Estimates for ideal, clean interfaces

ML-estimated r2SCAN+rVV10 predicts that Pnma Ni2Si(100) on Pm-3m Ca3BiN(110) (remark: this method failed a lab check: work of separation) has an interface separation energy of 2.1 J/m².

ML-estimated r2SCAN+rVV10 predicts that Pnma BaH2(100) on Pnma SrHfO3(101) has an interface separation energy of 1.7 J/m².

ML-estimated r2SCAN+rVV10 predicts that Ag(111) on YTaO4(−111) (M′-fergusonite structure) (remark: this method failed a lab check: a work of adhesion's change between two substrates) has a work of interfacial separation per unit area of 0.6 J/m².

ML-estimated r2SCAN+rVV10 predicts that YB₂(101̄0) on top of BeS(110) (remark: this method failed a lab check: work of separation) has an interface separation energy of 1.8 J/m².

ML-estimated r2SCAN+rVV10 predicts that TaB₂(101̄2) on top of KMgF₃(100) (remark: this method failed a lab check: work of separation) has an interface separation energy of 1.1 J/m².

ML-estimated r2SCAN+rVV10 gives Pm-3m FeRh(100) on I-42d CdSiAs2(101) (remark: this method failed a lab check: work of separation) an interface separation energy of 2 J/m².

ML-estimated r2SCAN+rVV10 gives Pb(111) on top of Zn₂SnO₄(010) [spinel (110)] (remark: this method failed a lab check: work of separation) an interface separation energy of 1.5 J/m².

ML-estimated r2SCAN+rVV10 predicts that IrO₂(100) on top of CaMg₂As₂(0001) (remark: this method failed a lab check: work of separation) has an interface separation energy of 1.6 J/m².

ML-estimated r2SCAN+rVV10 predicts that Pm-3n W(110) on Ama2 Sr2SnS4(010) (remark: this method failed a lab check: work of separation) has an interface separation energy of 2.1 J/m².

ML-estimated r2SCAN+rVV10 predicts that P63/m Ti3Se4(10-10) on Pm-3m LaPb3(110) has an interface separation energy of 1.3 J/m².

ML-estimated r2SCAN+rVV10 gives Fm-3m TiC(100) on Pm-3n W(100) an interface separation energy of 4.5 J/m².

ML-estimated r2SCAN+rVV10 gives P3121 BiPO4(10-10) on R-3m Sb2Te2Se(0001) an interface separation energy of 0.2 J/m².

ML-estimated r2SCAN+rVV10 predicts that Pm-3m TiTc(111) on P63/mmc Nd(0001) has an interface separation energy of 3.5 J/m².

ML-estimated r2SCAN+rVV10 predicts that FeAs₂(101) on top of SnO₂(100) has an interface separation energy of 1.2 J/m².

ML-estimated r2SCAN+rVV10 predicts that Ta₂C(0001) on top of TlCl(100) (remark: this method failed a lab check: work of separation) has an interface separation energy of 0.7 J/m².

ML-estimated r2SCAN+rVV10 predicts that Pnma YAlO3(001) on Pnma GdGaO3(001) has an interface separation energy of 3.9 J/m².

ML-estimated r2SCAN+rVV10 predicts that HfSiS(001) on top of BaZnOS(011) (remark: this method failed a lab check: work of separation) has an interface separation energy of 0.4 J/m².

ML-estimated r2SCAN+rVV10 gives LiAlSi(100) on top of InGaAs₂(001) [zincblende (100)] an interface separation energy of 2.6 J/m².

ML-estimated r2SCAN+rVV10 predicts that Ta(110) on top of Fe₃Al₂Si₃(001) (remark: this method failed a lab check: work of separation) has an interface separation energy of 4.1 J/m².

ML-estimated r2SCAN+rVV10 predicts that Cmc21 WP2(010) on Pa-3 PdAs2(100) has an interface separation energy of 1.4 J/m².

ML-estimated r2SCAN+rVV10 gives LiPd(101̄0) on top of LaOF(001) (remark: this method failed a lab check: work of separation) an interface separation energy of 1.1 J/m².

ML-estimated r2SCAN+rVV10 gives Pd₂Si(101̄0) on top of Cu₃Al(100) an interface separation energy of 3.1 J/m².

ML-estimated r2SCAN+rVV10 gives YGe₃(001) on top of SrAu₂O₄(100) (remark: this method failed a lab check: work of separation) an interface separation energy of 3.3 J/m².

ML-estimated r2SCAN+rVV10 predicts that CuSbS₂(001) on top of RuGa₂(010) has an interface separation energy of 1.4 J/m².

ML-estimated r2SCAN+rVV10 predicts that Cu3Au(111) on PbF2(110) (fluorite structure) (remark: this method failed a lab check: a work of adhesion's change between two substrates) has a work of interfacial separation per unit area of 0.5 J/m².

ML-estimated r2SCAN+rVV10 gives LiTa₃O₈(110) on top of GaF₃(101̄4) an interface separation energy of 1 J/m².

ML-estimated r2SCAN+rVV10 predicts that PdGa(111) on top of BaSiF₆(112̄0) (remark: this method failed a lab check: work of separation) has an interface separation energy of 0.3 J/m².

ML-estimated r2SCAN+rVV10 gives In(001) on top of TlBiS₂(101̄1) (remark: this method failed a lab check: work of separation) an interface separation energy of 0.6 J/m².

ML-estimated r2SCAN+rVV10 gives Pb(100) on top of Mo₃Te₄(011̄2) an interface separation energy of 0.6 J/m².

ML-estimated r2SCAN+rVV10 gives Ni₃S₂(011̄2) on top of ZrRu(111) an interface separation energy of 3.7 J/m².

ML-estimated r2SCAN+rVV10 predicts that Cs₂S(100) on top of Na₂Se(110) has an interface separation energy of 0.3 J/m².

ML-estimated r2SCAN+rVV10 predicts that Zn(0001) on TiO2-ended BaTiO3(001) (cubic perovskite structure) (remark: this method failed a lab check: a work of adhesion's change between two substrates) has a work of interfacial separation per unit area of 0.8 J/m².